formula; space group; theory; remark; top zone-centre optical mode [cm^-1]
monoclinic VHfF6; No. 12; ML-r2SCAN+U; without LO-TO splitting; 640